Machine-learning estimates for materials that may not exist (not calculations):

## PdTiZn4 (space group F-43m)
ML-r2SCAN results
plasma energy ħω_p: 2.4 eV

## CaTb6SmHf6Si2 (space group P-3m1)
ML-r2SCAN results
plasma energy ħω_p: 2.2 eV